compound  symmetry  system  theory  result
Co₃Ca₅  #140  (001) slab  ML-RPBE  adsorption energy of H by RPBE -0.54 eV
MoVH₃  #63  -  ML-r2SCAN  bulk modulus 172 GPa